Approximate values from a learned model (not simulated directly):

ML-r2SCAN+rVV10 predicts that As7ReSe24Sn8 (space group P1, no. 1) has a modulus of elasticity in tension of 31.4 GPa.

ML-DFT (r2SCAN) predicts that Au4P6N12Se (space group I-43m) has a highest longitudinal piezoelectric constant e of 0.18 C m⁻².